Values estimated by a neural network for materials that may not exist.

Q: What does ML-HSE06 hybrid DFT give for Pt3P2S8 (P-3m1)?
A: The predicted energy band gap is 2.7 eV.

Q: What does ML-r2SCAN+rVV10 give for Mg(0001) on W2B(101) (CuAl2 structure) (remark: this method failed a lab check)?
A: The W<sub>sep</sub> is 2.9 J/m^2.

Task: estimate the ML-r2SCAN meta-GGA result for monoclinic FKO<sub>3</sub>Te (P2<sub>1</sub>/c).
Answer: valence-band hole effective mass 12 m0

Q: What does ML-r2SCAN meta-GGA give for amorphous cobalt-iron-zirconium (68 at.% Co, 19 at.% Fe and 13 at.% Zr) (remark: a learned potential made the glass)?
A: The formation energy is 0.0 eV/atom.